Predictions of a model fitted to DFT for possibly hypothetical materials (not calculations).

1. rhombohedral Bi2CaTe4 [R-3m, rhombohedral]: ML-r2SCAN meta-GGA total magnetic moment per atom 0.000 μ_B/atom